formula	space group	system	functional	percentage share of four-phonon interactions in the scattering of heat-conducting phonons
Cu2SiO4	P4322	at 300 K	ML-DFT (r2SCAN)	10
Li2Hf2Pd3CO6	P21/c	at 300 K	ML-DFT (r2SCAN)	8
Ag2SiS3	Cmc21	at 300 K	ML-DFT (r2SCAN)	35
BaHfSe3	Pnma	at 300 K	ML-DFT (r2SCAN)	10